# Machine-learning estimates

an amorphous SiO2/HfO2 stack with an oxide layer whose cations are 75% barium and 25% vanadium was studied in ML-DFT-r2SCAN (remark: a learned potential made the glass; this method failed a lab check; the HfO2 is largely crystalline), where its Vth change equals -1.138 V.
Within ML-r2SCAN+U, the (010) surface of BaC2O4 (P21/c) (from the bulk band edges) is found to have a VBM depth below vacuum of 6.64 eV.
Within ML-DFT-HSE06, P2O5 (C2/c, monoclinic) is found to have a high-frequency dielectric constant of 2.94.
A H self-interstitial (H(i)) in Ba(SbH6)H (P-1, triclinic) was studied in ML-DFT-HSE06 (remark: further charges may be stable), where its transition level ε(−/0) measured from the VBM equals 2.29 eV.
amorphous W84Cu16 oxide was studied in ML-DFT-r2SCAN (remark: a learned potential made the glass), where its DC dielectric constant equals 11.7.
the ScNiSi/InP(110) metal-semiconductor junction was studied in ML-DFT-r2SCAN, where its interfacial energy equals 0.23 J m-2.
KTa0.75Sb0.25O3/Ba0.5Sr0.5ZrO3 on LaInO3(001) was studied in an ML model of a dielectric-dependent hybrid with spin–orbit coupling (remark: this method failed a lab check), where its ΔE_v (KTa0.75Sb0.25O3 relative to Ba0.5Sr0.5ZrO3) equals 0.21 eV.
MnV2O7 (C2) was studied in ML-r2SCAN+U, where its static dielectric constant ε_0 equals 14.2.
YIn7Ga4Bi4S21O3 (C2/c) was studied in ML-r2SCAN+rVV10, where its average electron effective mass equals 0.69 mₑ.
Within ML-DFT-r2SCAN, Sr2Al9TlGeO16 (P3, trigonal) is found to have an average electron effective mass of 1.07 mₑ.
glassy Si0.7Al0.18In0.12OxNy (N/(N+O) = 0.4) was studied in ML-DFT-r2SCAN (remark: a learned potential made the glass), where its DC dielectric constant equals 8.0.
the HfNb2N2 (121) surface (Immm, orthorhombic) was studied in ML-r2SCAN+rVV10, where its work function equals 3.33 eV.